ZnCd2O3 [Cc]; an ML model of a calculation of effective masses (r²SCAN on HSE06's structure, without spin-orbit coupling); average hole effective mass: 1.78 m₀
MgHfS glass (atomic ratio Mg:Hf:S = 55:18:27); ML-r²SCAN+rVV10 (remark: a learned potential made the glass); formation energy relative to the pure elements: -0.71 eV/atom
DyIn2Ni [R-3, no. 148]; ML-r²SCAN; bulk resistivity at room temperature: 31.1 uOhm cm
alpha-tantalum, single cadmium impurity atom; ML-r²SCAN; E_sol relative to the pure solute element: 0.95 eV
sulfur in titanium at 850 K; ML-r²SCAN; Gibbs free energy of grain boundary segregation: -0.47 eV
Ba2Ta2O7 [Cmcm], (010) surface; an ML model of the study of adsorption in HSE06 (starting from r²SCAN's structures); E_ads of OH (HSE06): 2.51 eV
O18Sn3Ti2W4 [R3m, no. 160]; ML-B3LYP; formation enthalpy: -2.20 eV/atom
KNaO12V2W2 [Pc, no. 7]; ML-r²SCAN; m_h: 4.8 m₀